A fitted model's guesses for materials that may not exist (not simulated directly)

With ML-HSE06 + spin-orbit coupling, we obtain for Zn0.1875Mg0.8125S0.0625Se0.9375/Si0.40625Ge0.59375 on AlAs0.375Sb0.625(001) (remark: this method failed a lab check) an electron barrier from Zn₀.₁₈₇₅Mg₀.₈₁₂₅S₀.₀₆₂₅Se₀.₉₃₇₅ into Si₀.₄₀₆₂₅Ge₀.₅₉₃₇₅ of -0.71 eV. Calculations on Ag2BeGeTeS3 (space group Cm) with ML-r2SCAN+rVV10 yield a bulk modulus of 64 GPa. Calculations on Zr₃GeO₈(101)/CuGaS₂(101) with ML-r2SCAN+rVV10 (remark: this method failed a lab check) yield a work of separation W_sep of 1.16 J/m2. Calculations on the interface of SrHf₀.₅Zr₀.₅O₃ with Pb₀.₅Sr₀.₅SnO₃ grown on PrScO₃(001) with an ML model of a dielectric-dependent hybrid + spin-orbit coupling (remark: this method failed a lab check) yield a hole barrier from SrZr₀.₅Hf₀.₅O₃ into Sr₀.₅Pb₀.₅SnO₃ of -0.97 eV. With ML-r2SCAN with HSE06 band edges, we obtain for the Ir/c-BN(110) metal-semiconductor junction (remark: this method failed a lab check) an n-type barrier height of 3.30 eV. Calculations on Nb₂C(100)/Te₂SO₇(010) with ML-r2SCAN+rVV10 (remark: this method failed a lab check) yield a work of separation W_sep of 1.78 J/m2. Calculations on melt-quenched amorphous In₂₁Sn₁₈Se₆₁ with ML-r²SCAN (remark: a learned potential made the glass) yield a static k value of 23.7. With ML-r²SCAN, we obtain for Sc₂Mn₅AlN₂ (space group No. 127) a predicted bandgap energy of 0.00 eV. Calculations on Fm-3m MgS(100) on P63/mmc MoTe2(0001) with ML-r2SCAN+rVV10 with HSE06 band edges yield a hole barrier from MgS into MoTe₂ of -0.80 eV. With ML-r2SCAN+rVV10, we obtain for a-Bi₇₁Mo₂₉ (mass density 2.539 g cm⁻³) (remark: a learned potential made the glass) a formation energy of 0.27 eV atom⁻¹. Calculations on the RhO₂/AlGaAs₂(110) metal-semiconductor junction with ML-r²SCAN yield an interfacial energy σ of -5.16 J/m2. With ML-HSE06, we obtain for CsK(ClO₄)₂ (space group No. 11) a high-frequency relative permittivity of 2.15. Calculations on NaInW₂O₈ (space group No. 13) with ML-r2SCAN+rVV10 yield an effective mass of electrons of 4.4 mₑ. Calculations on the tetragonal MoO₂(001)/hexagonal BN(0001) interface with ML-r2SCAN+rVV10 with HSE06 band edges (remark: this method failed a lab check) yield an n-type barrier height of 2.74 eV. Calculations on melt-quenched amorphous Si₀.₈₂Sc₀.₁₈O₀.₈₂N₀.₇₂₇ with ML-r2SCAN+rVV10 (remark: a learned potential made the glass) yield a Young's modulus of 146 GPa. With ML-r2SCAN+rVV10 and HSE06, we obtain for Ag₂IF·H₂O (space group No. 4) an ε_s of 8.5. With ML-r²SCAN, we obtain for SrCu₃Mn₃AlSi₄B₁₂ (space group No. 1) a G of 106 GPa. Calculations on Hf₆MgTiC₄ (space group No. 1) with ML-r²SCAN yield a ρ(300 K) of 49 μΩ cm. With ML-HSE06, we obtain for InAs3O9 (space group R-3m) a predicted bandgap energy of 3.68 eV. With ML-r2SCAN+rVV10, we obtain for K(110) on SrHfO3(001) (orthorhombic perovskite structure) (remark: this method failed a lab check) a work of separation W_sep of 0.51 J/m2. Calculations on V_Ga migration in YSc₂Ga₄ (space group No. 71) (path: the easiest) with ML-r2SCAN on a learned potential's paths yield an activation energy for migration of 0.68 eV. Calculations on Tb₃Bi₈SBr₃O₁₄ (space group No. 5) with ML-r²SCAN yield a high-frequency relative permittivity of 5.83. Calculations on the WSi₂(101)/Cu₂HgSiSe₄(010) interface with ML-r2SCAN+rVV10 with HSE06 band edges (remark: this method failed a lab check) yield an n-type barrier height of 0.02 eV. Calculations on the (1 1 2̄) facet of TlScMo₂S₈ (space group No. 2) (from the bulk band edges) with ML-HSE06 yield a VBM depth below vacuum of 6.42 eV. Calculations on Ba20Bi5Br3Cl2O10 (space group Pma2) with ML-r2SCAN+rVV10 yield an effective mass of electrons of 0.56 mₑ. Calculations on amorphous Ga47K41B12 oxide with ML-r2SCAN+rVV10 (remark: a learned potential made the glass) yield a Young's modulus of 42.2 GPa. Calculations on TiN(001) on Ta2O5(110) (B-type pentoxide structure) with ML-r2SCAN+rVV10 (remark: this method failed a lab check) yield a work of separation W_sep of 1.29 J/m2. Calculations on La0.5Bi0.5InO3/SrZr0.75Ge0.25O3 on SrTiO3(001) with an ML model of a dielectric-dependent hybrid + spin-orbit coupling (remark: this method failed a lab check) yield an electron barrier from La₀.₅Bi₀.₅InO₃ into SrZr₀.₇₅Ge₀.₂₅O₃ of 0.95 eV. With ML-HSE06 + spin-orbit coupling, we obtain for the interface of In₀.₅₆₂₅Al₀.₁₈₇₅Ga₀.₂₅As₀.₄₃₇₅P₀.₅₆₂₅ with AlSb grown on GaSb(001) (remark: this method failed a lab check) an electron barrier from In₀.₅₆₂₅Al₀.₁₈₇₅Ga₀.₂₅As₀.₄₃₇₅P₀.₅₆₂₅ into AlSb of 0.94 eV. Calculations on P-3m1 CaMg2Sb2(0001) on Fm-3m CaO(100) with ML-r2SCAN+rVV10 with HSE06 band edges yield a hole barrier from CaMg₂Sb₂ into CaO of 3.19 eV. Calculations on the neutral O vacancy (Vac_O) in Sc₂V₄O₁₃ (space group No. 14) (O-rich) with ML-r2SCAN+U yield a defect formation energy of 3.32 eV. With ML-r²SCAN, we obtain for the (110) surface of NiPd3Se4 (space group P-43n) a specific surface energy of 0.71 J/m2.